junction between GaAs and AlAs₁₋ₓPₓ (x = 0.5) (substrate: Si₀.₂₅Ge₀.₇₅(001)) | ML-HSE06+SOC (remark: this method failed a lab check) | VBO (GaAs − AlAs₀.₅P₀.₅): 0.79 eV
Cu (111) deposited on LaOBr (001) (matlockite type) | ML-r²SCAN+rVV10 with HSE06 band edges | electron injection barrier: 1.54 eV
NpAl₂PuO₆ (C2) | ML-hybrid DFT (HSE06) | estimated VBM–CBM gap: 2.10 eV
Li₂Ni₃AuAl₂ (P3m1) | ML-DFT (r2SCAN) | estimated VBM–CBM gap: 0.00 eV
ScHfO₃F(100) (P2₁/c) | ML-r²SCAN+rVV10 | ionisation energy: 7.34 eV
amorphous In9Se80Te11 | ML-DFT (r2SCAN) (remark: a learned potential made the glass) | low-frequency dielectric constant: 14.5
junction between SrZrₓTi₁₋ₓO₃ (x = 0.75) and PbHfO₃ (substrate: PrScO₃(001)) | an ML model of a dielectric-dependent hybrid+SOC (remark: this method failed a lab check) | CBO (PbHfO₃ − SrZr₀.₇₅Ti₀.₂₅O₃): -0.33 eV
junction between GaAs₁₋ₓPₓ (x = 0.625) and GaAs (substrate: GaP(001)) | ML-HSE06+SOC (remark: this method failed a lab check) | CBO (GaAs − GaAs₀.₃₇₅P₀.₆₂₅): -0.09 eV
RbCuBr₆ (P-1) | ML-r²SCAN+rVV10 | effective mass of electrons: 0.81 m₀
BaSrCa₂Zn (P4/mmm) | ML-DFT (r2SCAN) | electrical resistivity at 300 K: 48 μΩ cm
1L MoSe₂ in contact with Cu (110) | ML-r²SCAN+rVV10 with HSE06 band edges (remark: this method failed a lab check) | electron injection barrier: 0.59 eV
Te₃Se₄(0001) (R-3m) | ML-BEEF-vdW, on RPBE's structures | E_ads of OOH (BEEF-vdW): 4.34 eV
Ba₂ZnBiN(100) (P2₁/m), from the bulk band edges | ML-hybrid DFT (HSE06) | ionisation energy: 2.08 eV
1L SnO in contact with TiSe₂ | ML-r²SCAN+rVV10 | unrelaxed separation energy per unit area: 0.24 J/m^2
junction between β-(AlₓGa₁₋ₓ)₂O₃ (x = 0.375) and β-Al₁.₂₅In₀.₅Ga₀.₂₅O₃ (substrate: β-Ga₂O₃(−201)) | an ML model of a dielectric-dependent hybrid+SOC (remark: this method failed a lab check) | VBO (β-Al₀.₇₅Ga₁.₂₅O₃ − β-Al₁.₂₅In₀.₅Ga₀.₂₅O₃): -0.22 eV
Ca₂TlPb(321) (Fm-3m) | ML-DFT (r2SCAN) | E_vac − E_F: 3.20 eV
Fr2AuBr12Cl (P1) | ML-r²SCAN+rVV10 | effective mass of a hole (m*_h): 3.7 m₀
ordered MgTe₀.₂₅S₀.₇₅(0001) (R3m) | ML-r²SCAN+rVV10 | ionisation energy: 5.58 eV
a-Zn₃₆.₁Ga₈.₉Sn₁.₉O₅₃.₂ | ML-DFT (r2SCAN) (remark: a learned potential made the glass) | low-frequency dielectric constant: 12.4
Dy₂ScAgGeSe₇ (Cm) | ML-hybrid DFT (HSE06) (remark: 4f levels left out) | estimated VBM–CBM gap: 1.24 eV
ordered TiGaFeSe₀.₅S₂.₅ (P6₃/mmc) | ML-DFT (r2SCAN) | enthalpy of formation: -0.91 eV per atom
Th5N4H8 (C2/c), (001) surface, from the bulk band edges | ML-DFT (r2SCAN) | ionisation energy: 4.26 eV
LuSi(100) (Pnma) | ML-DFT (r2SCAN) | E_vac − E_F: 2.56 eV
Fm-3m Pt(111) on Im-3m Ra(100) | ML-r²SCAN+rVV10 (remark: this method failed a lab check) | interface separation energy: 2.67 J/m^2